Rough figures, taken from calculations and perturbed at random.

Result for Cr migration by the vacancy mechanism in Ir (Fm-3m, fcc, on Ir's site, paired with a vacancy of Ir), approximate r²SCAN level, vacancy formation energy: 1.70 eV.
What does approximate r²SCAN give for the vacancy formation energy of vacancy-mediated vanadium diffusion on the W sublattice in bcc W? about 3.6 eV.
What does approximate r²SCAN give for the vacancy formation energy of V(Ti)-mediated Al(Ti) diffusion in hcp Ti? about 2.3 eV.
In this work, the vacancy formation energy for V(Ag)-mediated Cr(Ag) diffusion in fcc Ag at the approximate r²SCAN level is about 1.00 eV.
Q: What is the approximate r²SCAN vacancy formation energy for V(Ag)-mediated Ti(Ag) diffusion in fcc Ag? A: about 0.66 eV.
Question: For Mo migration by the vacancy mechanism in Ru (P63/mmc, hcp, on Ru's site, paired with a vacancy of Ru), what is the vacancy formation energy in approximate r²SCAN? Answer: about 2.57 eV.
At the approximate r²SCAN level, the vacancy formation energy for V(Au)-mediated Ge(Au) diffusion in fcc Au is about 0.42 eV.
Going by approximate r²SCAN, the vacancy formation energy for V(Cu)-mediated Mn(Cu) diffusion in fcc Cu should be 1.19 eV.
